La2ZrCu6 in P6/mmm, neutral La vacancy, La-rich / ML-DFT-r2SCAN / energy of formation 2.95 eV
GeSe monolayer contacted by ZrSiSe / ML-r²SCAN+rVV10 / unrelaxed W$_{sep}$ 0.35 J/m^2
InGaAs2 in I-42d, Pt on Ga's site / ML-DFT-HSE06 (remark: further charges may be stable) / transition level ε(-/0) measured from the VBM 0.56 eV
Ta$_5$V$_4$In$_4$Ru$_7$ in R3m, No. 160 / ML-DFT-r2SCAN / predicted energy gap 0.00 eV
a-Al$_{0.5}$Si$_{0.37}$Y$_{0.13}$O$_{0.674}$N$_{0.674}$ / ML-r²SCAN+rVV10 (remark: a learned potential made the glass) / mass density 3.38 g/cm³
RbInO2 in Pbca / ML-DFT-r2SCAN / bulk elastic modulus 50.3 GPa
amorphous SiO2/HfO2 with an oxide layer of 75% B and 25% Po / ML-DFT-r2SCAN (remark: a learned potential made the glass; this method failed a lab check; the HfO2 is largely crystalline) / ΔV$_T$ -0.756 V
In0.6875Al0.25Ga0.0625P/Si0.59375Ge0.40625 on GaAs(001) / ML-HSE06 + SOC (remark: this method failed a lab check) / valence band step from the second layer to the first layer -0.63 eV
amorphous 50.9Al$_2$O$_3$·21.6Ta$_2$O$_5$·27.6SiO$_2$ / ML-DFT-HSE06 (remark: a learned potential made the glass) / predicted E$_{gap}$ (incl. tail states) 5.05 eV
junction between MgS and InP$_{0.875}$As$_{0.125}$, coherently strained to (110)-oriented In$_{0.17}$Ga$_{0.83}$As / ML-HSE06 + SOC (remark: this method failed a lab check) / conduction band step from the first layer to the second layer -0.78 eV
(11$\bar{2}$0)-oriented ZnInGaS$_4$ surface in R3m, No. 160, from the bulk band edges / ML-DFT-HSE06 / IP 6.54 eV
junction between Ge$_{0.34375}$Si$_{0.65625}$ and Ge$_{0.5}$Si$_{0.5}$, coherently strained to (001)-oriented In$_{0.0625}$Al$_{0.9375}$As / ML-HSE06 + SOC (remark: this method failed a lab check) / conduction band step from the first layer to the second layer 0.15 eV
ordered Hg$_{0.5}$Zn$_{0.5}$Te in Pmn2$_1$, No. 31 / ML-r²SCAN and r²SCAN+rVV10 / low-frequency dielectric constant 15.1
orthorhombic SrN$_6$ (001)/rhombohedral Cs$_2$O (0001) junction, fit 2 / ML-r²SCAN+rVV10 with HSE06 band edges / valence band step from the substrate to the film -3.86 eV
orthorhombic PdSe$_2$ (001)/trigonal La$_2$O$_2$Se (0001) junction / ML-r²SCAN+rVV10 with HSE06 band edges / valence band step from the substrate to the film 0.04 eV
HfW$_2$O$_6$ in P4$_2$/mnm, No. 136 / ML-DFT-r2SCAN / shear elastic modulus 97 GPa
FeZn3 in I4/mmm, (102) surface / ML-RPBE / S adsorption energy (RPBE) -1.31 eV
LaY$_3$Bi$_4$O$_{12}$ in P2$_1$/c, No. 14 / ML-DFT-r2SCAN / m$_h$* 2.40 mₑ
HgZn$_4$SeS$_4$ in I$\bar{4}$, No. 82 / ML-r²SCAN+rVV10 / bulk elastic modulus 75 GPa
junction between Cd$_{0.375}$Zn$_{0.625}$S and GaP$_{0.625}$As$_{0.375}$, coherently strained to (001)-oriented GaAs / ML-HSE06 + SOC (remark: this method failed a lab check) / conduction band step from the first layer to the second layer 0.37 eV
Cs$_8$Ce$_3$ThBi$_8$Se$_{24}$ in P$\bar{1}$, No. 2 / ML-DFT-r2SCAN / average lattice thermal conductivity κ$_L$ at 300 K without isotope scattering (Boltzmann transport equation, r2SCAN) 0.58 W/(m·K)
Ba$_3$Hf$_2$SbNbO$_{12}$ in Cmme, No. 67 / ML-DFT-HSE06 / enthalpy of formation -2.96 eV per atom
Co$_2$MnO$_4$ in Pnma, No. 62 / ML-r²SCAN+U and HSE06 / low-frequency dielectric constant 11.6
tetragonal LaOCl (001)/orthorhombic BiAlO$_3$ (001) junction / ML-r²SCAN+rVV10 with HSE06 band edges / valence band step from the substrate to the film -0.61 eV
Ca$_3$CdNi$_4$O$_{14}$ in R$\bar{3}$m, No. 166 / ML-r²SCAN, quasi-harmonic to first order / r²SCAN orientation-averaged coefficient of linear thermal expansion at 300 K 9.1 ×10⁻⁶ K⁻¹
TiNiZnAl in F$\bar{4}$3m, No. 216 / ML-DFT-r2SCAN / plasma frequency ω$_p$ 4.37 eV
C12F10N2 in Pc / ML-r²SCAN+rVV10 / electron effective mass 3.3 mₑ
(0001)-oriented ScPdGe surface in P$\bar{6}$2m, No. 189 / ML-DFT-r2SCAN / workfunction 3.69 eV
Pb (111) on ZrSi (210) / ML-r²SCAN+rVV10 (remark: this method failed a lab check) / work of interfacial separation per unit area 1.33 J/m^2
YNb$_2$Fe$_9$ in R$\bar{3}$m, No. 166, migration of the Y vacancy, path: the easiest / ML-r²SCAN on a learned potential's paths / migration barrier 1.65 eV
amorphous Zn83Ba17 oxide / ML-r²SCAN+rVV10 (remark: a learned potential made the glass) / ΔE$_{form}$ -1.78 eV per atom
crystalline NbTi in contact with a-ZrO$_2$ / ML-DFT-r2SCAN (remark: a learned potential made the glass) / rigid work of separation 4.21 J/m^2